Estimates for ideal, clean interfaces

formula	theory	remark	work of separation [J/m²]
monazite-structured LaPO4(001)/Nb(110) interface	surrogate r2SCAN+rVV10	this method failed a lab check: a work of adhesion's change between two substrates	1.18
Ce(111) on Ca-ended CaSnO3(010) (orthorhombic perovskite structure)	surrogate r2SCAN+rVV10	this method failed a lab check: a work of adhesion's change between two substrates	1.6
NbAs2(20-1) (C2/m) grown on MnSb(10-11) (P63/mmc)	surrogate r2SCAN+rVV10	-	1.85
P21/m Ir4Si5(100) on I4/mmm Pt2Si(112)	surrogate r2SCAN+rVV10	-	2.6
YPd3(100) (Pm-3m) grown on CoGa(110) (Pm-3m)	surrogate r2SCAN+rVV10	-	3.22
LaOBr(001) (P4/nmm) grown on SiSe2(010) (Ibam)	surrogate r2SCAN+rVV10	-	0.32
CuAl2(110) (I4/mcm) grown on B(10-11) (R-3m)	surrogate r2SCAN+rVV10	this method failed a lab check: work of separation	3.08
pseudobrookite-structured Ta3N5(110)/Zr(0001) interface	surrogate r2SCAN+rVV10	this method failed its lab check	3.75
Pd3B(001) (Pnma) grown on MnS(100) (Fm-3m)	surrogate r2SCAN+rVV10	this method failed a lab check: work of separation	1.36
GaN(11-20) (P63mc) grown on BiFeO3(11-20) (R3c)	surrogate r2SCAN+rVV10	-	1.82
YSi(111) (Cmcm) grown on Nb2O5(001) (C2/c)	surrogate r2SCAN+rVV10	this method failed a lab check: work of separation	1.47
PbTiO3(100) (Pm-3m) grown on La2O2Te(102) (I4/mmm)	surrogate r2SCAN+rVV10	-	1.61
Co2FeAl(110) (Fm-3m) grown on MoB2(10-14) (R-3m)	surrogate r2SCAN+rVV10	-	3.61
SrS2(100) (I4/mcm) grown on Sb2Te2Se(0001) (R-3m)	surrogate r2SCAN+rVV10	-	0.4
Mg(0001) on Pd2Si(10−11) (Fe2P structure)	surrogate r2SCAN+rVV10	this method has passed no lab check, and failed one on pairs that react	2.37
YAg(111) (Pm-3m) grown on MoSi2(110) (I4/mmm)	surrogate r2SCAN+rVV10	-	2.48
ZnPtF6(01-12) (R-3) grown on AgScO2(0001) (R-3m)	surrogate r2SCAN+rVV10	-	0.7
V(110) on ScB2(10−11) (aluminium diboride structure)	surrogate r2SCAN+rVV10	this method has passed no lab check, and failed one on pairs that react	4.02
P-3m1 TiSe2(0001) on Pbam Y4C5(100)	surrogate r2SCAN+rVV10	-	1.66
FeSi(110) (P213) grown on PbTe(100) (Fm-3m)	surrogate r2SCAN+rVV10	-	1.16
Al3Sc(111) on Ta-ended Ta2N(10−11) (ε-Fe2N structure)	surrogate r2SCAN+rVV10	this method has passed no lab check, and failed one on pairs that react	3.5
Ni3P(110) (I-4) grown on YNi2(110) (Fd-3m)	surrogate r2SCAN+rVV10	-	3.5
Co2Si-structured Ni2Si(100)/Fe(110) interface	surrogate r2SCAN+rVV10	this method has passed no lab check, and failed one on pairs that react	4.31
RhSi(111) (P213) grown on BP(111)B (F-43m)	surrogate r2SCAN+rVV10	this method failed a lab check: work of separation	3.19